Calculated results with some random noise added

Q: What does approximate HSE06 give for a complex of substitutional Si on the Al sublattice and a Si atom occupying an Al site in rhombohedral LaAlO3?
A: The E_B (neutral) is -0.6 eV.

Task: estimate the approximate HSE06 result for Sc on Hf's site next to Ti on Hf's site in monoclinic HfO2 (P21/c) (remark: the host may rearrange around Sc_Hf–Ti_Hf(+1)).
Answer: transition level below conduction band (+2/+1) 5.54 eV

Q: What does approximate HSE06 give for one N atom in place of a host O atom next to one Ga atom in place of a host Al atom in α-Al2O3 (remark: Ga_Al–N_O(+4) may not be converged; N_O(+4) may not be converged)?
A: The pair binding energy (Ga_Al(0) + N_O(+4) → Ga_Al–N_O(+4)) is 0.47 eV.

Q: What does approximate r2SCAN give for the +1 state of Te-site As with an adjacent Te vacancy in CdTe (F-43m) (zinc-blende)?
A: The migration enthalpy (in all three dimensions) is 1.74 eV.

Q: What does approximate HSE06 give for the B_Ga-O_As pair in zinc-blende GaAs (F-43m)?
A: The binding energy evaluated at the valence band's top is 0.35 eV.

Task: estimate the approximate HSE06 result for S substituting for C beside As in place of one Si atom in 4H-SiC.
Answer: (+3/+2) level measured from the valence band maximum 1.71 eV

Q: What does approximate HSE06 give for Al occupying one Ga site and an extra N atom between lattice sites on neighbouring sites in wurtzite GaN (P63mc)?
A: The +3/+2 level, VBM-referenced is 0.47 eV.

Q: What does approximate HSE06 give for the nearest-neighbour configuration of substitutional N on the Ge site and Bi at a site normally held by Ge in germanium?
A: The Fermi-level-dependent binding energy at the conduction band's bottom is 1.17 eV.

Q: What does approximate HSE06 give for the V_Ge defect next to one P atom in place of a host Si atom in zinc-blende SiGe (F-43m) (an ordered alloy) (remark: P_Si–v_Ge(-2) can rearrange into a lower defect; P_Si(+1) can rearrange into a lower defect; v_Ge(-3) can rearrange into a lower defect)?
A: The binding energy of the pair in charge state -2 is 1.95 eV.

Q: What does approximate HSE06 give for a complex of one Sc atom in place of a host Zr atom and Nb at a site normally held by Zr at nearest-neighbour separation in m-ZrO2?
A: The complex binding energy, Nb_Zr(0) + Sc_Zr(-1) → Nb_Zr–Sc_Zr(-1) is -0.05 eV.

Q: What does approximate HSE06 give for a nearest-neighbor pair of a missing oxygen atom and substitutional gallium on the magnesium sublattice in rock-salt MgO?
A: The binding energy for all-neutral constituents is 1.5 eV.

Q: What does approximate HSE06 give for the first-neighbour pair formed by a single S atom replacing Si and the B-on-Si substitution in silicon?
A: The neutral binding energy is 1.42 eV.

Q: What does approximate HSE06 give for N substituting for O paired with Zr replacing a Ga atom in β-Ga2O3?
A: The binding energy (positive if they attract) (N_O(-1) + Zr_Ga(+1) → N_O–Zr_Ga(0)) is 0.74 eV.

Task: estimate the approximate HSE06 result for the C_O-H_i complex in bixbyite In2O3.
Answer: ε(+1/-1) referenced to the valence band edge 2.88 eV

Q: What does approximate r2SCAN give for vacancy-assisted Mn on Ti sites (with V_Ti) in TiN (rock-salt)?
A: The kinetic barrier to long-range diffusion (in all three dimensions) is 3.29 eV.

Q: What does approximate r2SCAN give for interstitially diffusing Sn, q = +4 in HfSiO4 (I41/amd) (zircon-type)?
A: The migration enthalpy (along [0 0 1]) is 1.71 eV.

Task: estimate the approximate r2SCAN result for substitutional Cu on the Ir sublattice diffusing with a Ir vacancy in Ir (Fm-3m) (fcc).
Answer: migration enthalpy (in all three dimensions) 2.39 eV

Task: estimate the approximate HSE06 result for interstitial H next to interstitial H in tetragonal SnO.
Answer: fixed-charge binding energy (q = +2) -0.12 eV

Q: What does approximate HSE06 give for the Si_Y-V_Y pair in cubic Y2O3 (remark: the host may rearrange around Si_Y–v_Y(-4); Si_Y–v_Y(-4) may not be converged)?
A: The distance of the -2/-4 level below the conduction band is 0.65 eV.

Task: estimate the approximate HSE06 result for the C_Si-F_O complex in α-quartz SiO2 (remark: the host may rearrange around F_O(0)).
Answer: binding energy for C_Si(0) + F_O(0) → C_Si–F_O(0) 2.59 eV

Q: What does approximate HSE06 give for Te on P's site next to Zn on Ga's site in zinc-blende GaP (F-43m)?
A: The Fermi-level-dependent binding energy at the conduction band's bottom is 0.5 eV.

Q: What does approximate HSE06 give for a complex of substitutional F on the O sublattice and a F_i interstitial in InGaZnO4 (P2/m) (an ordered alloy) (remark: F_i can rearrange into a lower defect)?
A: The binding energy (positive if they attract) (Fermi level at the valence band's top) is 0.28 eV.

Q: What does approximate r2SCAN give for K migration by the interstitial mechanism in MoS2 (P63/mmc) (bulk 2H, charge +1) (remark: r2SCAN's barrier changed by -0.35 eV from the smaller supercell to the larger, so it may not be converged in the cell's size)?
A: The migration barrier (within the (0 0 1) plane) is 1.45 eV.

Task: estimate the approximate HSE06 result for the Ge_Al-N_i complex in wurtzite AlN.
Answer: binding energy for E_F pinned at mid-gap 0.88 eV

Task: estimate the approximate HSE06 result for the first-neighbour pair formed by a single H interstitial and an empty Sr lattice site in tetragonal SrTiO3 (I4/mcm) (remark: sensitive to the host's soft mode; the perfect host can distort, which the reference lacks; the host may rearrange around v_Sr(0)).
Answer: E_B (neutral) 3.15 eV

Task: estimate the approximate HSE06 result for one La atom in place of a host Hf atom next to C occupying one O site in HfZrO4 (Pc) (an ordered alloy).
Answer: binding energy of the neutral pair 2.74 eV

Q: What does approximate HSE06 give for interstitial As atoms in the +5 charge state in rutile TiO2 (remark: The test that the top is a first-order saddle didn't settle)?
A: The migration barrier (along [0 0 1]) is 0.61 eV.

Q: What does approximate HSE06 give for Pd atom at an interstitial site with charge 0 in C (Fd-3m) (diamond-cubic)?
A: The activation energy for migration (in all three dimensions) is 3.83 eV.

Task: estimate the approximate HSE06 result for a P atom occupying a Ge site paired with Y on the Ge site in α-quartz GeO2 (remark: the host may rearrange around P_Ge(-1); Y_Ge can rearrange into a lower defect).
Answer: binding energy for E_F pinned at the conduction band's bottom 1.45 eV

Q: What does approximate HSE06 give for vacancy-mediated Hf diffusion in SnO2 (P42/mnm) (rutile, on Sn's site, paired with a vacancy of Sn, charge -4) (remark: r2SCAN's barrier changed by -0.36 eV from the smaller supercell to the larger, so it may not be converged in the cell's size)?
A: The energy barrier for diffusion (excluding formation) (along [0 0 1]) is 3.64 eV.

Q: What does approximate r2SCAN give for Si migration by the interstitial mechanism in YOF (R-3m) (rhombohedral, charge 0) (remark: In r2SCAN a form with the displaced host atom further from the guest, or the host further rearranged, lies up to 0.4 eV below the lowest compact form; In r2SCAN the search met a form with two or more host atoms on other elements' sites, 1.7 eV under the path's top)?
A: The migration energy (within the (0 0 1) plane) is 1.65 eV.

Q: What does approximate HSE06 give for a vacancy of Zr next to interstitial H in zircon, ZrSiO4 (remark: the host may rearrange around v_Zr–H_i(+2); a lower state of v_Zr–H_i(+2) may be missing; the host may rearrange around v_Zr(+1); a lower state of v_Zr(+1) may be missing)?
A: The pair binding energy (v_Zr(+1) + H_i(+1) → v_Zr–H_i(+2)) is 1.44 eV.